compound, space group, system, method, remark, result
Al2 Ba1 Ge2(112) surface, "I4/mmm, #139", -, ML-RPBE, -, adsorption energy of atomic hydrogen at the GGA-RPBE level -0.1 eV
amorphous Ge19Sc7Se52Te22, -, -, an ML model of a learned potential, -, mass density (ρ) 4.4 g/cm^3
Au1 La1 Pt1 Y1, "Amm2, #38", -, ML-DFT-r2SCAN, -, estimated band gap 0.0 eV
ordered K₀.₅Li₀.₅O, "P6₃/mmc, #194", -, ML-DFT-HSE06, -, estimated band gap 3.7 eV
Ca2 H6 Mg1 O20 Sc4 Zr4, "P1̄, #2", -, ML-DFT-r2SCAN, -, formation energy -3.0 eV atom⁻¹
Ni1 O4 Te1(112) surface, "Cmcm, #63", -, ML-r2SCAN+U+rVV10, -, valence band maximum below the vacuum level 7.5 eV
C1 Cu1 Mo2, "P6₃/mmc, #194", "neutral copper monovacancy, under copper-rich conditions", ML-DFT-r2SCAN, -, ΔE_f 0.9 eV
"a-In₂O₃-SiO₂ (33.3 mol% SiO₂, balance In₂O₃)", -, -, ML-r2SCAN+rVV10, a learned potential made the glass, formation energy -2.0 eV atom⁻¹
a-Nb₀.₆₄Mg₀.₃₆OxNy (N/(N+O) = 0.45), -, -, ML-r2SCAN+rVV10, a learned potential made the glass, mass density (ρ) 4.7 g/cm^3
Ba2SnO4, I4/mmm, "H on O's site, in the growth that favours it most", ML-r2SCAN with HSE06 band edges, further charges may be stable, formation energy with the Fermi level at midgap 0.5 eV
Ti3LiGe5, P-62m, -, ML-r2SCAN+rVV10, -, shear modulus G 71 GPa
PbHfO₃–YScO₃ heterointerface on a (001) Sr₀.₅Pb₀.₅Ti₀.₇₅Ge₀.₂₅O₃ substrate, -, -, an ML model of a dielectric-dependent hybrid with spin–orbit coupling, this method failed a lab check, conduction band offset (YScO₃ relative to PbHfO₃) 2.9 eV
Ag2 Ba2 P1 Sb1, "P6̄m2, #187", -, ML-r2SCAN+rVV10, -, formation energy -0.9 eV atom⁻¹
"crystalline Be₃HfN₄ in contact with a-Al₂O₃, interfacial oxygen 7 nm⁻²", -, -, ML-DFT-r2SCAN, a learned potential made the glass; this method failed a lab check, effective work function (EWF) 5.0 eV
Cu1 In1 Nb2, "P6₃mc, #186", -, ML-DFT-r2SCAN, -, ħω_p 3.8 eV
Pm-3m SmRh(110) on P-62m CaAgAs(10-10), -, -, ML-r2SCAN+rVV10 with HSE06 band edges, this method failed a lab check; 4f levels left out, electron injection barrier 0.0 eV